Approximate values from a learned model for known or invented materials

With ML-r²SCAN+rVV10, we obtain for the MnTaTe(110) surface in F-43m (from the bulk band edges) a valence band maximum below the vacuum level of 4.07 eV.

With ML-HSE06, we obtain for the AgZn2AlS4(001) surface in I-42m (from the bulk band edges) a valence band maximum below the vacuum level of 6.39 eV.

Calculations on the CaBi4S7(100) surface in C2/m (from the bulk band edges) with ML-r²SCAN+rVV10 yield a valence band maximum below the vacuum level of 5.46 eV.

Calculations on the (20-1) surface of Sr2Ag2ZrSe5 in C2/m (from the bulk band edges) with ML-HSE06 yield a valence band maximum below the vacuum level of 5.49 eV.